Rough figures, taken from calculations and perturbed at random.

For monolayer MoSSe (Se side down) on Fe(110), the unrelaxed work of adhesion expected from approximate r2SCAN+rVV10 is about 1.35 J m-2.
With the approximate DFT (r2SCAN) functional, the unrelaxed W_sep for the amorphous HfO2/crystalline Hf3MoN4 interface, with 7 O/nm² at the interface (remark: a learned potential made the glass) works out to about 5.1 J m-2.
For reference, the approximate r2SCAN+rVV10 unrelaxed work of adhesion for the Pb (111)–1L h-BN interface is 0.14 J m-2.
The entry for MnRe on amorphous ZrO2 (remark: a learned potential made the glass) records the approximate DFT (r2SCAN) unrelaxed W_sep as 3.0 J m-2.
Turning to CaRu on amorphous HfO2 (remark: a learned potential made the glass), the approximate DFT (r2SCAN) unrelaxed W_sep amounts to about 2.7 J m-2.
The approximate DFT (r2SCAN) prediction for the unrelaxed W_sep of the amorphous HfO2/crystalline Al3Ta interface, with 4.5 O/nm² at the interface (remark: a learned potential made the glass) is 2.79 J m-2.
The approximate DFT (r2SCAN) unrelaxed W_sep for the amorphous Al2O3/crystalline Hf3NbN4 interface, with 2 O/nm² at the interface (remark: a learned potential made the glass) is about 3.89 J m-2.
Turning to the Nb2CS2–1L MoTe2 interface, the approximate r2SCAN+rVV10 unrelaxed work of adhesion amounts to about 0.15 J m-2.
For the unrelaxed work of adhesion for the Nb2CS2–1L antimonene interface, the approximate r2SCAN+rVV10 value is 0.23 J m-2.
For the ZrC (100)–1L MoSi2N4 interface, approximate r2SCAN+rVV10 gives the unrelaxed work of adhesion as about 0.25 J m-2.
Property: unrelaxed W_sep; system: crystalline Ti3AlN4 on amorphous HfSiO4 with 2 O/nm² between them (remark: a learned potential made the glass); approximate DFT (r2SCAN) value: 2.34 J m-2.
Going by approximate DFT (r2SCAN), the unrelaxed W_sep for crystalline Pd3Mo on amorphous Al2O3 with 2 O/nm² between them (remark: a learned potential made the glass) should be 1.6 J m-2.
We consider the amorphous HfO2/crystalline WYN2 interface, with 4.5 O/nm² at the interface (remark: a learned potential made the glass), for which the approximate DFT (r2SCAN) unrelaxed W_sep is about 3.82 J m-2.
If approximate DFT (r2SCAN) is used for PdZr on amorphous Al2O3 (remark: a learned potential made the glass), the resulting unrelaxed W_sep is 3.06 J m-2.
Estimated unrelaxed W_sep for the amorphous HfO2/CoRu interface (remark: a learned potential made the glass) (approximate DFT (r2SCAN)): 2.28 J m-2.
Applied to crystalline Zr on amorphous HfSiO4 with 2 O/nm² between them (remark: a learned potential made the glass), approximate DFT (r2SCAN) gives the unrelaxed W_sep as about 2.96 J m-2.
We report the approximate DFT (r2SCAN) unrelaxed W_sep for the amorphous ZrO2/Zr3Ti interface (remark: a learned potential made the glass) as 4.3 J m-2.
